Approximate values: calculated results with some random noise added.

At the approximate r2SCAN level, the upper bound on the migration barrier (in all three dimensions) for C_{i} diffusion in orthorhombic YF3 (net charge +4) is about 2.46 eV.
The approximate r2SCAN functional places the transition level above valence band (-2/-4) for C on O's site next to C on O's site in HfO2 (Pca21) (remark: a level of C_O–C_O may be missing) at 3.86 eV.
Approximate HSE06 puts the binding energy (positive if they attract) (between neutral defects) for Zn_{Ga}–Mg_{Zn} in monoclinic InGaZnO4 (No. 10, ordered alloy) at -0.1 eV.
In the approximate r2SCAN description of a film of crystalline Ta3ZrN4 on amorphous HfSiO4, interfacial oxygen 2 nm⁻² (remark: a learned potential made the glass), the unrelaxed work of separation is about 1.0 J/m².
The approximate r2SCAN result for the transition level above valence band (-3/-4) of N on O's site next to a vacancy of Al in theta-Al2O3 (C2/m) (remark: N_O–v_Al(-3) may not be converged; N_O–v_Al(-4) may not be converged; N_O–v_Al can rearrange into a lower defect) is about 3.01 eV.
Here the unrelaxed work of separation for the 1L SnO/CoSi2 (111) interface (remark: the sheet didn't stay whole) is given by approximate r2SCAN+rVV10 as 0.64 J/m².
If approximate r2SCAN+rVV10 with HSE06 band edges is used for monolayer BiI3 stacked on monolayer InSe, the resulting electron barrier from the lower sheet into the upper is about -0.2 eV.
In approximate r2SCAN+rVV10 with HSE06 band edges, the electron barrier from the lower sheet into the upper associated with monolayer PtTeS stacked on monolayer MoSeS is about -0.45 eV.
For the work of separation for Cmcm V2B3(010) on Fm-3m PbSe(100) (remark: this method failed a lab check: work of separation), the approximate r2SCAN+rVV10 value is 1.67 J/m².
Approximate HSE06 migration barrier (in all three dimensions) for Br migration by the interstitial mechanism in SiGe (F-43m, ordered zinc-blende, charge -1): 1.40 eV.
Approximate HSE06 binding energy (positive if they attract) (between neutral defects) for In_{Si}–Ge_{Si} in Si (remark: Ge_Si–In_Si(0) may not be converged): about 0.1 eV.
Using approximate PBE0, we find that the binding energy (positive if they attract) (Ga_Zr(-1) + v_O(+2) → Ga_Zr–v_O(+1)) for Ga on Zr's site next to a vacancy of O in monoclinic ZrO2 (P21/c) is 1.3 eV.
